Formula; Space group; Method; High-frequency dielectric constant
RaAu2SnS4; Pban; ML-DFT (r2SCAN); 5.79